# Machine-learning estimates for real and hypothetical materials

ML-r²SCAN with hybrid band edges gives amorphous Hf0.8Ti0.2O2 on GaN (remark: a learned potential made the glass; this method failed a lab check) a CBO (insulator relative to the semiconductor) of 1.38 eV.

ML-r²SCAN+rVV10 gives BiAg2YO3 [Cm] an estimated band gap of 0.00 eV.

ML-r²SCAN+rVV10 gives a (010)-oriented VMnRb2S4 surface [Fddd] an ionization potential of 3.94 eV.

ML-r2SCAN meta-GGA predicts that amorphous Cu63Ta33Zr4 (remark: a learned potential made the glass) has a formation energy relative to the pure elements of 0.13 eV atom⁻¹.

ML-r²SCAN+rVV10 gives amorphous Sb45Si11Te44 (remark: a learned potential made the glass) a density of 5.53 g/cc.

ML-r2SCAN meta-GGA predicts that amorphous Li0.6La0.4O0.469N0.287 (remark: a learned potential made the glass) has a low-frequency dielectric constant of 20.7.

ML-r²SCAN+rVV10 predicts that amorphous Ge96Co4 at 3.021 g/cm³ (remark: a learned potential made the glass) has a tensile modulus of 136 GPa.

ML-r²SCAN+U predicts that CuPb2EuO7 [C2] has an estimated band gap of 0.21 eV.

ML-r2SCAN meta-GGA predicts that a (40-1)-oriented Sn3SeGa3 surface [C2/m] has an electron work function of 4.40 eV.

ML-r²SCAN+rVV10 gives Si7Ge7Pt3Se4S21 [P1] (remark: without LO-TO splitting) an ω_max(Γ) of 610 cm^-1.

ML-r²SCAN+rVV10 predicts that CuCsSiS3 [P21/c] has a hole eff. mass of 4.6 mₑ.

ML-r2SCAN meta-GGA gives Nb3RuAs6O24 [Pc] a formation enthalpy of -1.76 eV atom⁻¹.